Surrogate-model predictions

| Formula | Space group | System | Method | Remark | Result |
|---|---|---|---|---|---|
| hafnon, HfSiO4 | - | interstitially diffusing Mo carrying total charge +6 | surrogate r2SCAN | - | migration enthalpy 1.36 eV |
| ZnTe | F-43m | migration of interstitial Ru, zinc-blende, charge +1 | ML-estimated r2SCAN | - | rate-limiting migration barrier 0.73 eV |
| zinc-blende SiGe | F-43m | 1NN complex of Ag occupying one Si site with Al occupying one Si site, an ordered alloy | ML-estimated HSE06 | - | complex binding energy, Ag_Si(-1) + Al_Si(-1) → Ag_Si–Al_Si(-2) -0.15 eV |
| zinc-blende InP | - | interstitial Cr directly beside a single O atom replacing P | ML-predicted HSE06 | - | pair binding energy at total charge +1 0.6 eV |
| cubic BN | - | Ta on B's site next to interstitial C | ML-predicted HSE06 | shallow levels aren't counted | +3/+2 level relative to the VBM 0.28 eV |
| zircon-type ZrSiO4 | - | substitutional Nb on the Si sublattice beside Mg replacing a Zr atom | surrogate HSE06 | - | binding energy of the complex formed via Mg_Zr(+1) + Nb_Si(+1) → Mg_Zr–Nb_Si(+2) 0.06 eV |
| β-Si3N4 | - | substitutional Zn on the Si site in the first coordination shell of the V_N defect | ML-predicted HSE06 | - | complex binding energy with E_F at the conduction band's bottom -1.46 eV |
| diamond (C) | - | Al on C's site next to interstitial O | ML-HSE06 | shallow levels aren't counted | thermodynamic -1/-3 level above the valence band 4.68 eV |
| Y3Al5O12 | Ia-3d | -1 state of Br on interstitial sites, garnet | ML-predicted HSE06 | - | long-range migration barrier 0.98 eV |
| w-AlN | - | 1NN complex of an interstitial Mn atom with N occupying one Al site | estimated HSE06 | - | stabilization energy of the pair in N_Al(+1) + Mn_i(+1) → N_Al–Mn_i(+2) 2.8 eV |
| zinc-blende ZnSe | - | S on the Se site paired with a Se vacancy carrying total charge 0 | estimated r2SCAN | - | migration enthalpy 2.18 eV |
| α-GaN | - | Mn_Ga-Fe_i pair | ML-predicted HSE06 | - | binding energy of the neutral pair 2.34 eV |